Approximate values: calculated results with some random noise added.

For Pbcn Rh2S3(001) on R-3m B6P(10-11), we find the approximate r²SCAN+rVV10 with HSE06 band edges valence band offset ΔEv (positive if lower in B6P) to be about 0.79 eV.
For As2Se3(010) [P2_1/c]/Cu3TaTe4(110) [P-43m], we find the approximate r²SCAN+rVV10 with HSE06 band edges valence band offset ΔEv (positive if lower in Cu3TaTe4) to be about -0.24 eV.
The short answer is that the approximate r²SCAN+rVV10 with HSE06 band edges valence band offset ΔEv (positive if lower in MgF2) for LiNbO3(11-20) [R3c]/MgF2(100) [P4_2/mnm] is about 1.87 eV.
If you need the valence band offset ΔEv (positive if lower in SrMnO3) for InPS4(100) [I-4]/SrMnO3(111) [Pm-3m], approximate r²SCAN+rVV10 with HSE06 band edges gives about 1.52 eV.
Next is Pnma SrCO3(101) on F-43m BeSe(100), where approximate r²SCAN+rVV10 with HSE06 band edges puts the valence band offset ΔEv (positive if lower in BeSe) at about -3.52 eV.
The approximate r²SCAN+rVV10 with HSE06 band edges value of the valence band offset ΔEv (positive if lower in Cu2ZnSiTe4) for Fm-3m CaSe(100) on I-42m Cu2ZnSiTe4(001) is about -1.68 eV.
